formula  theory  remark  electron barrier [eV]
Fd-3m SrPd2(100) on F-43m SiC(110)  ML-r2SCAN+rVV10 with HSE06 band edges  this method failed a lab check  0.77
cubic Nb3Ge(100)/rock-salt NaI(100) contact  ML-r2SCAN+rVV10 with HSE06 band edges  this method failed a lab check  1.26
bcc V(110)/orthorhombic ZnSiN2(010) contact  ML-r2SCAN+rVV10 with HSE06 band edges  this method failed a lab check  1.81
C15 ScNi2(110)/orthorhombic PtO2(010) contact  ML-r2SCAN+rVV10 with HSE06 band edges  this method failed a lab check  0.82
orthorhombic TiGe2(111)/orthorhombic MgTe2O5(010) contact  ML-r2SCAN+rVV10 with HSE06 band edges  this method failed a lab check  1.50
bcc K(111)/zinc-blende AlSb(110) contact, fit 2  ML-r2SCAN+rVV10 with HSE06 band edges  this method failed a lab check  0.76
P-31m Ta2N(10-10) on P3121 Te(10-10)  ML-r2SCAN+rVV10 with HSE06 band edges  this method failed a lab check  0.32
fcc Au(110)/orthorhombic SrHfO3(001) contact, fit 2  ML-r2SCAN+rVV10 with HSE06 band edges  this method failed a lab check  2.98